NbN(100) contact to 1L MoSSe (S side down) / ML-r2SCAN+rVV10 with HSE06 band edges (remark: this method failed a lab check) / n-type barrier height: 0.31 eV
amorphous Nb77B23 oxide / ML-r2SCAN+rVV10 (remark: a learned potential made the glass) / energy of formation: -2.76 eV per atom
Ca2YInTe5 in Cmc21 / ML-r2SCAN+rVV10 / hole effective mass: 0.72 m₀
melt-quenched amorphous Si31Se69 / ML-HSE (remark: a learned potential made the glass) / predicted bandgap without tail states: 2.98 eV
tetragonal TiAl6In6SnBi8 in P4mm / ML-r2SCAN+rVV10 / shear elastic modulus: 15.3 GPa
K4AtBr3 in Cmmm / ML-r2SCAN+rVV10 / formation enthalpy: -1.84 eV per atom
cubic Sr2CrVO6 in Fm-3m / ML-r²SCAN / predicted band gap E_g: 0.58 eV
orthorhombic Sr2OBr2 in Pnma, (0 0 1) surface plane / ML-r²SCAN / IP: 5.65 eV
hexagonal Y2AgIn2 in P63/mmc / ML-r²SCAN / formation enthalpy: -0.50 eV per atom
orthorhombic CaCuO2 in Pnma / ML-r2SCAN+U (remark: without LO-TO splitting) / maximum zone-center phonon frequency (no LO-TO splitting): 622 1/cm
tetragonal BaBeFe2SeO4 in I-4m2 / ML-r²SCAN / bulk elastic modulus: 92 GPa
LaVO4(001) (P21/c) covered by Al2O3(0001) (R-3c) / ML-r2SCAN+rVV10 with HSE06 band edges / hole barrier from Al2O3 into LaVO4: 0.71 eV
melt-quenched amorphous (ZrO2)0.49(SiO2)0.27(HfO2)0.24 / ML-r2SCAN+rVV10 (remark: a learned potential made the glass) / dens.: 5.55 g/cm^3
monoclinic LuAlMoO6 in Cc / ML-r2SCAN+U / formation enthalpy: -2.94 eV per atom
monoclinic Ra4GaNbO8 in P21/c, (0 0 1) surface plane, from the bulk band edges / ML-r²SCAN / IP: 3.65 eV
amorphous AlLuO3 on InGaSb2 / ML-r2SCAN with hybrid band edges (remark: a learned potential made the glass; this method failed a lab check) / electron barrier from InGaSb2 into AlLuO3: 3.03 eV